Machine-learning estimates, not calculations

{"compound": "film of cubic PdCu₃(100) on cubic Nb₃Al₂C(100)", "method": "ML-predicted r2SCAN+rVV10", "separation work [J m⁻²]": 3.83}
{"compound": "P6/mmm ThNi2(10-11) on I41md TaP(103)", "method": "ML-predicted r2SCAN+rVV10", "separation work [J m⁻²]": 3.11}
{"compound": "Ni(001) on LaPO4(001) (monazite structure)", "method": "ML-predicted r2SCAN+rVV10", "remark": "this method failed a lab check: a work of adhesion's change between two substrates", "ideal work of separation (W_sep) [J m⁻²]": 1.14}
{"compound": "film of tetragonal TiAl₃(001) on cubic Cu₃TaSe₄(110)", "method": "ML-predicted r2SCAN+rVV10", "remark": "this method failed a lab check: work of separation", "separation work [J m⁻²]": 1.49}
{"compound": "film of C15 HfMo₂(110) on monoclinic BiVO₄(010)", "method": "ML-predicted r2SCAN+rVV10", "remark": "this method failed a lab check: work of separation", "separation work [J m⁻²]": 3}
{"compound": "film of trigonal BaMg₂Sb₂(0001) on half-Heusler LiAlGe(110)", "method": "ML-predicted r2SCAN+rVV10", "separation work [J m⁻²]": 0.89}
{"compound": "film of hexagonal AuSn(101̄0) on fcc Cu(110)", "method": "ML-predicted r2SCAN+rVV10", "separation work [J m⁻²]": 2.24}
{"compound": "film of bcc Li(110) on cubic ScS(100)", "method": "ML-predicted r2SCAN+rVV10", "separation work [J m⁻²]": 0.75}
{"compound": "film of PbFCl-type CaHBr(001) on tetragonal CaMoO₄(001)", "method": "ML-predicted r2SCAN+rVV10", "separation work [J m⁻²]": 0.43}
{"compound": "P-3m1 ZrS2(0001) on Fd-3m C(100)", "method": "ML-predicted r2SCAN+rVV10", "separation work [J m⁻²]": 1.77}
{"compound": "film of CsCl-type TmTl(100) on rhombohedral Ga₂O₃(0001)", "method": "ML-predicted r2SCAN+rVV10", "remark": "this method failed a lab check: work of separation", "separation work [J m⁻²]": 3.25}
{"compound": "film of orthorhombic LaFeO₃(100) on perovskite YScO₃(100)", "method": "ML-predicted r2SCAN+rVV10", "separation work [J m⁻²]": 3.08}